Predictions of a model fitted to DFT for real and hypothetical materials (not first-principles results)

When the Al_Ti–Ti_Al double antisite in aluminum titanium carbide (AlTi₄C₃) (space group #194) (charge: 0) is calculated with ML-r²SCAN, the energy to exchange two nearby atoms is 2.91 eV.

When a GaAsP (12.5% P)/GaAsP (25% P) heterostructure (substrate: Ge(001)) is calculated with ML-HSE06 + SOC (remark: this method failed a lab check), the hole barrier from the first layer into the second is 0.02 eV.